Machine-learning estimates, not calculations

c-diindium trioxide, complex of a substitutional C impurity at the O site and a substitutional La impurity at the In site / surrogate DFT-HSE06 / binding energy E_b (Fermi level at the host's own trapped hole's level, > 0 is attractive) -0.04 eV
polar orthorhombic hafnium(IV) oxide (Pca21, #29), Fe_i diffusion, q=0 / ML-estimated DFT-r2SCAN / migration barrier 1.57 eV
diamond cubic Si (Fd-3m), Al on Si's site next to interstitial Be / ML-DFT-HSE06 / binding energy E_b (Al_Si^-1 + Be_i^0 -> (Al_Si-Be_i)^-1, > 0 is attractive) 0.19 eV
zinc-blende ZnS (F-43m, #216), interstitial vanadium diffusion, q=+1 / estimated DFT-r2SCAN / migration barrier 0.93 eV
zinc-blende SiGe (F-43m), La on Ge's site next to interstitial O, an ordered alloy / estimated DFT-HSE06 (remark: shallow levels aren't counted) / (+1/0) CTL above the VBM 0.6 eV
gallium monoarsenide, Ta_i diffusion, q=+3 / ML-estimated DFT-r2SCAN / migration barrier 1.79 eV
wurtzite beryllium monoxide, complex of a substitutional N impurity at the O site and a substitutional Sb impurity at the Be site / estimated DFT-HSE06 / binding energy E_b (N_O^-1 + Sb_Be^-1 -> (N_O-Sb_Be)^-2, > 0 is attractive) 0.1 eV
low quartz (silicon(IV) oxide), complex of a substitutional Ge impurity at the Si site and interstitial Fe / ML-predicted DFT-HSE06 / binding energy E_b (Ge_Si^0 + Fe_i^+1 -> (Ge_Si-Fe_i)^+1, > 0 is attractive) 0.13 eV
4H-carborundum, complex of a substitutional Al impurity at the C site and a substitutional B impurity at the Si site / ML-predicted DFT-HSE06 (remark: shallow levels aren't counted) / (0/−1) CTL above the VBM 1.54 eV
monoclinic zirconium(IV) oxide (P21/c, #14), complex of a substitutional La impurity at the Zr site and the O self-interstitial / ML-predicted DFT-HSE06 (remark: shallow levels aren't counted) / (+1/−1) CTL above the VBM 1.29 eV
indium gallium zinc oxide (P2/m, #10), complex of a substitutional Mn impurity at the Zn site and a substitutional W impurity at the Zn site, modeled as an ordered alloy / estimated DFT-HSE06 (remark: shallow levels aren't counted) / (+3/+2) CTL above the VBM 2.19 eV
cubic Y2O3 (Ia-3), Cl on O's site next to Zn on Y's site / estimated DFT-HSE06 / binding energy E_b (Fermi level in the middle of the gap, > 0 is attractive) 1.63 eV
ordered Hf0.5Zr0.5O2 (Pc, #7), complex of a substitutional Ti impurity at the Hf site and a substitutional W impurity at the Hf site, modeled as an ordered alloy / ML-estimated DFT-HSE06 / binding energy E_b (Ti_Hf^+2 + W_Hf^+2 -> (Ti_Hf-W_Hf)^+4, > 0 is attractive) -0.16 eV
zinc monoxide, complex of a substitutional Zr impurity at the Zn site and interstitial F / ML-predicted DFT-HSE06 / binding energy E_b (Zr_Zn^+2 + F_i^-1 -> (Zr_Zn-F_i)^+1, > 0 is attractive) 1.27 eV
diamond-cubic carbon (Fd-3m, #227), Zr_i diffusion, q=+1 / estimated DFT-HSE06 / migration barrier 2.46 eV
germanium, complex of interstitial K and interstitial N / ML-DFT-HSE06 (remark: shallow levels aren't counted) / (+2/+1) CTL below the CBM 0.73 eV